Machine-learning estimates, not calculations

compound & functional & work of separation [J/m²] \\
\hline
Fm-3m Na2O(110) on Fm-3m BaTe(100) & ML-predicted r2SCAN+rVV10 & 0.48 \\